Estimates, from a fitted model

Columns: ML-estimated static dielectric constant; ML-estimated linear thermal expansion coefficient [10⁻⁶/K]; ML-estimated band gap [electron volts]
AlTl3Ag4Te6S2 = 19 18.1 0.74
Sb4CoS6O = 38 14.6 1.2
TiNbAlO6 = 26 6.7 3.5
Zn0.62Co0.38O = 13 9.6 2.9
Ni3BSbO7 = 10 10.0 3.1
Cr2GeS4 = 20 11.5 1.0
Mg3Fe2O6 = 12 9.1 2.2
Ce3BWO9 = 17 9.1 2.7
BaTi0.38Hf0.62O3 = 57 8.2 3.5
BaSn(BO3)2 = 9 9.2 4.7
Ca4ErB3S10 [#8] = 11 10.7 3.1
Pr3DyMg4O10 = 20 11.0 5.3
Bi0.11Y0.89VO4 = 13 4.7 3.4
Ba3Sm2Ru2N6O25 = 9 17.9 2.3
K3Bi4S8 = 45 21.3 1.4
Cu0.96Fe0.04O [#225] = 14 9.8 1.4
PbSn0.39Zr0.61O3 = 210 6.9 3.3
DyAlS3 = 15 11.6 3.0
Mg4Zr3SiAs6O27 = 9 4.0 5.1
Sr3V2NiO9 = 14 10.9 2.3
Ba5V3O12(O2) = 14 16.3 3.5
LaScSe3 = 23 13.3 1.3
Sr3InRhO6 = 12 11.9 2.5
Er2NiO4 [#139] = 20 11.1 3.2